Values estimated by a neural network for materials that may not exist.

an ML model of the study of adsorption in HSE06+D4 (starting from r2SCAN+rVV10's structures) predicts that the (123) surface of Ir5Pt6Ge (space group Immm, no. 71) has an O adsorption energy (HSE06+D4) of 0.57 eV.
ML-HSE06 gives NH4PbBr3 (space group P-1, no. 2) an estimated VBM–CBM gap of 3.43 eV.
ML-r2SCAN gives Ba6Rh2Ag (space group P-31m, no. 162) an estimated VBM–CBM gap of 0.00 eV.
ML-r2SCAN+rVV10 gives Zn2Ge10B3Se9O6 (space group P4mm) a Drude plasma frequency of 2.17 eV.
ML-r2SCAN+rVV10 gives HgAg3SbGa (space group P3m1) a heat of formation of 0.07 eV atom⁻¹.
ML-r2SCAN+rVV10 with HSE06 band edges predicts that K2PdCl4(001) with a VTc(111) overlayer (remark: this method failed a lab check) has a φBn of 0.31 eV.
ML-HSE06 with spin–orbit coupling gives the In0.125Al0.6875Ga0.1875Sb–In0.3125Al0.5625Ga0.125P heterointerface on a (110) InAs substrate (remark: this method failed a lab check) a VBO (In0.125Al0.6875Ga0.1875Sb − In0.3125Al0.5625Ga0.125P) of 0.75 eV.
ML-r2SCAN+rVV10 predicts that Mg8SbTe6I (space group Pmn2_1, no. 31) has a hole mass of 1.22 m_e.
ML-r2SCAN+rVV10 with HSE06 band edges gives Se(10-10) with a Ru(0001) overlayer (remark: this method failed a lab check) a φBn of 1.00 eV.
ML-r2SCAN predicts that Fr2KUO6 (space group Fm-3m, no. 225) has a hole mass of 4.1 m_e.
ML-r2SCAN predicts that KBa2Be3As3O13 (space group Cm, no. 8) has a CBM effective mass of 0.54 m_e.
ML-HSE06 gives C6H8N2O4 (space group P2_1/c, no. 14) an electronic part of the relative permittivity (εel) of 2.74.
an ML model of a learned potential predicts that non-crystalline Si0.74Ta0.15Y0.11O2.02 has a volumetric mass density of 3.24 g/cm^3.
ML-r2SCAN+U gives Ni7O8 (space group Cmmm, no. 65) a heat of formation of -1.11 eV atom⁻¹.
ML-r2SCAN+rVV10 predicts that Pd(111) on MgGa2O4(001) (spinel structure) (remark: this method failed a lab check) has an interfacial cleavage energy of 1.09 J/m^2.
ML-r2SCAN+rVV10 gives ScAl3(100) deposited on RuSi(100) (remark: this method failed a lab check) a work of separation (WoS) of 3.44 J/m^2.